Calculated results with some random noise added

Task: estimate the approximate DFT-HSE06 result for interstitial hydrogen next to copper on the zinc site in B4 zinc(II) oxide.
Answer: (+/0) thermodynamic transition level above the valence band edge 1.43 eV

Q: What does approximate DFT-HSE06 give for a vacancy on the zirconium sublattice in monoclinic ordered Hf0.5Zr0.5O2 in Pc (atomically ordered alloy) (remark: the host may rearrange around v_Zr(-1); v_Zr can rearrange into a lower defect)?
A: The (−/2−) thermodynamic transition level above the valence band edge is 2.07 eV.

Task: estimate the approximate DFT-HSE06 result for interstitial fluorine next to nitrogen on the oxygen site in monoclinic zirconium oxide (remark: N_O–F_i(+4) can rearrange into a lower defect; the host may rearrange around N_O–F_i(+4); N_O–F_i(+3) can rearrange into a lower defect; the host may rearrange around N_O–F_i(+3); N_O–F_i can rearrange into a lower defect).
Answer: (4+/3+) thermodynamic transition level above the valence band edge 1.07 eV

Task: estimate the approximate DFT-HSE06 result for yttrium on the aluminum site next to carbon on the oxygen site in alpha-aluminium oxide.
Answer: (0/−) thermodynamic transition level above the valence band edge 4.36 eV